formula	space group	theory	predicted E_gap [eV]
orthorhombic Y2Mn2Be6Se11	Cccm	ML-r2SCAN meta-GGA	1.69
Ta3Pd2Se	P4/nmm	ML-r2SCAN+rVV10	0.00